* KRe2IrO6 in P21/c: ML-r2SCAN shifted to the HSE06 gap absorption threshold for vertical transitions at α = 1 μm⁻¹ 1.87 eV
* Nb$_3$SeI$_4$Br$_3$ in P3m1, no. 156: ML-r2SCAN+rVV10 shifted to the HSE06 gap absorption threshold for vertical transitions at α = 1 μm⁻¹ 1.45 eV
* tetragonal BaSnF4: ML-r2SCAN+rVV10 shifted to the HSE06 gap absorption threshold for vertical transitions at α = 1 μm⁻¹ 4.56 eV
* YAu3F12 in R-3c: ML-r2SCAN shifted to the HSE06 gap absorption threshold for vertical transitions at α = 1 μm⁻¹ 4.64 eV
* BaLi$_4$CdCl$_4$F$_4$ in C2/c, no. 15: ML-r2SCAN+rVV10 shifted to the HSE06 gap absorption threshold for vertical transitions at α = 1 μm⁻¹ 6.16 eV
* Ge$_8$TeW$_3$Se$_8$S$_{16}$ in P2/c, no. 13: ML-r2SCAN+rVV10 shifted to the HSE06 gap absorption threshold for vertical transitions at α = 1 μm⁻¹ 1.73 eV
* PtNbTcO$_6$ in P4$_2$nm, no. 102: ML-r2SCAN shifted to the HSE06 gap absorption threshold for vertical transitions at α = 1 μm⁻¹ 1.63 eV
* Bi$_2$CoMnO$_6$ in R3, no. 146: ML-r2SCAN+U shifted to the HSE06 gap absorption threshold for vertical transitions at α = 1 μm⁻¹ 2.33 eV
* La$_2$OS$_2$ in P2$_1$/c, no. 14: ML-r2SCAN shifted to the HSE06 gap absorption threshold for vertical transitions at α = 1 μm⁻¹ 3.64 eV
* LiP$_2$O$_5$ in Pmn2$_1$, no. 31: ML-r2SCAN+U shifted to the HSE06 gap absorption threshold for vertical transitions at α = 1 μm⁻¹ 7.01 eV
* Ba$_2$Sr$_9$Ca$_3$Te$_{13}$Se in P4/mmm, no. 123: ML-r2SCAN+rVV10 shifted to the HSE06 gap absorption threshold for vertical transitions at α = 1 μm⁻¹ 2.90 eV
* Na$_2$CuV$_2$O$_7$ in P4$_2$/m, no. 84: ML-r2SCAN shifted to the HSE06 gap absorption threshold for vertical transitions at α = 1 μm⁻¹ 3.84 eV